Q: What does ML-r2SCAN give for SrGe7As10 (space group P1, #1)?
A: The highest longitudinal phonon frequency at gamma is 294 cm-1.

Q: What does ML-r2SCAN give for Cu[B(OH)4]I (space group P1, #1)?
A: The highest longitudinal phonon frequency at gamma is 3632 cm-1.

Task: estimate the ML-r2SCAN+rVV10 result for In3Ga3Sb4P2 (space group Cm, #8).
Answer: highest longitudinal phonon frequency at gamma 341 cm-1

Task: estimate the ML-r2SCAN+rVV10 result for Ca2BeP2 (space group Cmc21).
Answer: highest longitudinal phonon frequency at gamma 570 cm-1